# Output of a DFT surrogate for real and hypothetical materials (not simulated directly)

ML-r2SCAN gives cubic In1 Sc1 Si1 Zr1 (F-43m, #216) a compression modulus of 95 GPa. ML-r2SCAN gives CuP3O9 (Cc) a total (electronic + ionic) dielectric constant of 9.2. ML-HSE06 with spin–orbit coupling predicts that In0.375Al0.5Ga0.125As/InAlAs (In fraction 0.0625) grown on GaSb(110) (remark: this method failed a lab check) has a ΔE_v (In0.375Al0.5Ga0.125As relative to In0.0625Al0.9375As) of 0.12 eV. ML-r2SCAN gives trigonal Ba1 Ce2 O12 Ru2 Sr3 (P3, #143) a CBM effective mass of 12.9 m_e.